| crystal | space group | theory | spacing of the two lowest conduction bands in the spin channel of the CBM [eV] |
|---|---|---|---|
| Ce3(BO3)2Br3 | No. 176 | ML-r²SCAN+U | 0.00 |
| MnSn2F6 | No. 12 | ML-r²SCAN+U+rVV10 | 0.51 |
| C8H7CuF3N4O4Se | No. 9 | ML-r²SCAN+rVV10 | 0.01 |
| Mg14MnVO16 | No. 123 | ML-r²SCAN+U | 1.22 |
| U2In3WO12 | No. 33 | ML-r²SCAN+U | 0.01 |
| Ce4Mg3MnSe12 | No. 63 | ML-r2SCAN meta-GGA | 0.00 |
| CuMn3(PO4)4 | No. 6 | ML-r²SCAN+U | 0.40 |
| CdCrF6 | R-3 | ML-r²SCAN+U | 2.59 |
| CaCuF5 | P21/c | ML-r2SCAN meta-GGA | 0.01 |
| SrGeMoO5 | No. 15 | ML-r²SCAN+U | 0.10 |
| Cs4Np3UO12 | No. 133 | ML-r2SCAN meta-GGA | 0.03 |
| Sr4CrZrO8 | No. 65 | ML-r²SCAN+U | 1.70 |
| Cs2NaGdBr6 | Fm-3m | ML-r²SCAN+rVV10 | 0.02 |
| KCoNpS3 | No. 11 | ML-r2SCAN meta-GGA | 0.04 |
| CsGdMgSe3 | No. 63 | ML-r²SCAN+rVV10 | 0.00 |
| NiUTaO6 | No. 102 | ML-r²SCAN+U | 0.01 |
| NaNiAuF6 | No. 163 | ML-r²SCAN+U | 0.00 |
| CsRb2PuF6 | No. 146 | ML-r²SCAN+rVV10 | 0.09 |
| Zn3Fe2(SO3)6 | No. 14 | ML-r²SCAN+U | 0.01 |
| C20H30MnN16O4S2 | No. 2 | ML-r²SCAN+rVV10 | 0.15 |
| CaCu2(P2O7)2 | No. 2 | ML-r2SCAN meta-GGA | 0.04 |
| CuW2O7 | No. 13 | ML-r2SCAN meta-GGA | 0.01 |
| Zn16H26Cu2V4O12 | No. 2 | ML-r²SCAN+rVV10 | 0.28 |
| Ba3Ho2Cu2TiO10 | No. 15 | ML-r2SCAN meta-GGA | 0.01 |
| Ca2YOsO6 | No. 14 | ML-r2SCAN meta-GGA | 0.26 |
| C4H12CoO9 | No. 9 | ML-r²SCAN+U | 0.01 |
| N20H14CuO10 | No. 2 | ML-r²SCAN+rVV10 | 1.02 |
| Cs4Ce3YS8 | No. 166 | ML-r2SCAN meta-GGA | 0.05 |
| HgVI4 | No. 12 | ML-r²SCAN+U+rVV10 | 0.40 |
| CsRuBr2F8 | No. 12 | ML-r²SCAN+rVV10 | 0.09 |
| C12H8I2MnB4 | No. 14 | ML-r²SCAN+rVV10 | 0.00 |
| FeSiSb4Te4S5 | No. 12 | ML-r²SCAN+rVV10 | 0.17 |